{"compound": "rhombohedral Ti2C", "space_group": "R-3m", "system": "vacancy-mediated titanium self-diffusion, path: the easiest", "method": "ML-r²SCAN+rVV10 on a learned potential's paths", "migration barrier [eV]": 2.39}
{"compound": "rhombohedral Pb3Bi2Te6", "space_group": "R-3m", "system": "bismuth diffusing interstitially, path: the easiest", "method": "ML-HSE06 on a learned potential's paths", "migration barrier [eV]": 1.06}
{"compound": "cubic SrO", "space_group": "Fm-3m", "system": "vacancy-mediated oxygen self-diffusion, ion charge: -2, path: the easiest", "method": "ML-r²SCAN on a learned potential's paths", "migration barrier [eV]": 1.65}
{"compound": "orthorhombic Al3Bi2B3Te12", "space_group": "Cmme", "system": "tellurium diffusing interstitially, path: the easiest", "method": "ML-r²SCAN+rVV10 on a learned potential's paths", "migration barrier [eV]": 0.40}